Estimates, from a fitted model

ML-estimated band gap energy [electron volts]
BaYCu0.05Ag0.95Se3 is 2.11
Ir0.4824Rh0.1876Se2 is 0.64
Te2P1.92V0.08O9 is 2.81
B8Cd12O58Si17 is 5.35
CsCuSnS3 is 1.64
CuInRb2Se4 is 1.58
Al7Li4Na3O14 is 6.91
K3TaTe4 is 1.87
K1.5Cs0.5LiPdF6 is 2.34
Ba5Ga6ZnSe15 is 2.55
BEu3Te6 is 0.64
O2RbTb is 5.03
Cl2Co2O2Pb is 2.74
Al0.85In0.15P is 2.42
FS12Sr5V3 is 1.28
Ge0.7TePb0.3 is 0.51
InSb0.28As0.72 is 0.19
KB2VO6 is 2.83
Ba3Bi2O9W is 2.64
H9K2Mn is 3.54
F6Sr2Zn is 8.26
Ca2Na2O12Se3 is 4.74
Cu0.44Zn0.56SeO3 is 2.98
Cs2Se4W is 2.05